Estimates, from a fitted model

ML-estimated electrical resistivity [microhm-centimetres]:
NbLaGe3: 94
RuHf6P2: 92
PrAs2Rh2: 73
CePtIn3.07Zn0.93: 36.7
FeIn5Nd: 31.0
NiGePt [P-62m]: 126
BaLi: 56
SrGa2Bi2: 99
Ga4Dy: 40.0
V2Pt3: 40.5
Mo7Tc3NbPr9: 122
Yb2GePt2: 45.4
TaAsS2: 178
Ca1.51Ni12.49As7: 108
AuHo4Rh: 116
KTi2S4 [Fd-3m]: 343